## Bi(0001)/SnS monolayer junction
ML-r²SCAN+rVV10 with HSE06 band edges results
remark: this method failed a lab check
electron barrier: 1.00 eV

## Bi(01-12)/PdS2 monolayer junction
ML-r²SCAN+rVV10 with HSE06 band edges results
remark: this method failed a lab check
electron barrier: 0.46 eV

## monolayer α-In2Se3 (tetrahedral In down) on PtTe2
ML-r²SCAN+rVV10 with HSE06 band edges results
remark: this method failed a lab check
electron barrier: 0.39 eV

## Pd(100)/GeSe monolayer junction
ML-r²SCAN+rVV10 with HSE06 band edges results
remark: this method failed a lab check
electron barrier: 0.84 eV

## Re(10-10)/GeS monolayer junction
ML-r²SCAN+rVV10 with HSE06 band edges results
remark: this method failed a lab check
electron barrier: 0.81 eV

## Re(10-10)/HfS2 monolayer junction
ML-r²SCAN+rVV10 with HSE06 band edges results
remark: this method failed a lab check
electron barrier: 0.55 eV

## Cu(111)/WS2 monolayer junction
ML-r²SCAN+rVV10 with HSE06 band edges results
remark: this method failed a lab check
electron barrier: 0.56 eV

## monolayer ZrSe2 on Y(0001)
ML-r²SCAN+rVV10 with HSE06 band edges results
remark: this method failed a lab check
electron barrier: 0.27 eV